Estimates for ideal, clean interfaces

a film of orthorhombic Cu₂ZnSiS₄ (010) on trigonal MgCl₂ (0001) was studied in surrogate r2SCAN+rVV10, where its work per unit area to separate the interface into two free surfaces equals 0.23 J m⁻². Within surrogate r2SCAN+rVV10, a film of cubic Au (111) on trigonal AgScSe₂ (101̄2) (remark: this method failed a lab check: work of separation) is found to have a work per unit area to separate the interface into two free surfaces of 1.06 J m⁻².